# Properties predicted by machine learning for known or invented materials

## ordered Na0.25Li0.75TaO3 (001) surface (space group Cmmm, #65), from the bulk band edges
ML-r2SCAN results
valence band maximum below the vacuum level: 6.9 eV

## epidote (Al2Ca2FeHO13Si3), (001) slab, from the bulk band edges
ML-r²SCAN+U results
valence band maximum below the vacuum level: 7.1 eV

## Ba4OCl6 (space group P63mc), (10-10) surface, from the bulk band edges
ML-r²SCAN+rVV10 results
valence band maximum below the vacuum level: 6.3 eV

## Ag6Mg3O10Pb2Sr2 (021) surface (space group Pma2, #28), from the bulk band edges
ML-HSE06 results
valence band maximum below the vacuum level: 4.9 eV

## ordered PbSe0.5S0.5 (10-17) surface (space group R-3m, #166), from the bulk band edges
ML-HSE06 results
valence band maximum below the vacuum level: 4.5 eV

## GaLuO3 (space group Pnma), (101) surface, from the bulk band edges
ML-HSE06 results
valence band maximum below the vacuum level: 7.4 eV

## RbAu (space group Pm-3m), (211) surface, from the bulk band edges
ML-r2SCAN results
valence band maximum below the vacuum level: 2.9 eV

## LaPaTe4 (space group R-3m), (10-14) surface, from the bulk band edges
ML-HSE06 results
valence band maximum below the vacuum level: 5.3 eV